Learned estimates of DFT results for possibly hypothetical materials

ML-r2SCAN run on Cs6Ga4I2O7 [Pm-3m] finished: r2SCAN band gap before spin-orbit correction = 2.69 eV
ML-HSE06 run on Ba4GaNbO8 [Cmmm] finished: R (below Eg) = 0.113
ML-r2SCAN+rVV10 run on ordered CaSnAs0.5P1.5(110) slab [C2] finished: predicted surface bandgap Eg = 0.99 eV
ML-r2SCAN+rVV10 run on P31c Si3N4(10-10)/F-43m GaP(110) stack finished: potential step due to the interface dipole = 0.36 eV
ML-r2SCAN run on Sr4CaAl9 [R-3m] finished: elastic modulus c11 = 94 GPa
ML-r2SCAN run on Ca2Ni3CoGa4 [Cm] finished: cohesive energy per atom = 3.80 eV/atom
ML-r2SCAN with HSE06's shift run on amorphous Hf0.69Ba0.31OxNy (N/(N+O) = 0.24) (remark: a learned potential made the glass; this method failed a lab check) finished: refractive index n at λ = 633 nm = 2.115
ML-r2SCAN run on LiAcSeS [R3m] finished: theoretical density = 5.30 g/cm³
ML-r2SCAN run on ScPtCuIn [R-3m] finished: atomisation energy per atom including spin-orbit effects = 4.51 eV/atom
ML-r2SCAN run on CrAgIrGa [F-43m] finished: elastic modulus c11 = 187 GPa
ML-r2SCAN run on Ce5Tl3 [I4/mcm] finished: largest local spin moment inside an integration sphere = 1.28 μB
ML-r2SCAN run on TaRh5W6 [Immm] finished: smallest principal Drude plasma energy ħω_p = 5.44 eV
ML-r2SCAN+rVV10 run on Ba3Mg2Si3Te8Pt6Se6 [P-1] finished: cohesive energy per atom = 4.42 eV/atom
ML-HSE06 run on Cd3Ni36MnO40 [P-1] finished: net magnetic moment μ = 0.047 μ_B/atom
ML-r2SCAN+rVV10 run on Mg2TiSi2CN2O3 [P2_1] finished: predicted minimum direct band gap = 2.48 eV
ML-HSE06 run on Sb5GaF6 [P-1] finished: predicted minimum direct band gap = 1.20 eV
ML-r2SCAN with spin–orbit coupling run on Cs4AuClBr2 [P2/m] finished: spin-splitting parameter α of the conduction band = 0.0000 eV Å
ML-r2SCAN run on CaNd2ZnSe5 [I4/mcm] finished: strongest IR peak position = 128 cm-1
ML-r2SCAN run on BaNa3Pt2 [P6/mmm] finished: bulk-to-shear modulus ratio = 2.20
ML-GW (G₀W₀@r2SCAN) run on Al2TeSi [I-42d] finished: predicted lowest direct bandgap including spin-orbit interaction = 1.96 eV
ML-r2SCAN+rVV10 run on ReC3O3I [I-43m] finished: vibrational Helmholtz free energy at 100 K = 90.5 meV atom⁻¹
ML-r2SCAN run on Sr2ZnPd4Bi3 [P3m1] finished: optical reflectivity R at 633 nm = 54.2 %
ML-r2SCAN with HSE06 band edges run on ZnSb2O4 [P42/mbc], interstitial H, in the growth that favours it most (remark: further charges may be stable) finished: formation energy at the VBM for charge state +1 = -1.18 eV
ML-r2SCAN+rVV10 run on Fm-3m LaH2(111) on Fm-3m CaO(100) finished: shortest interatomic distance across the interface = 2.30 Å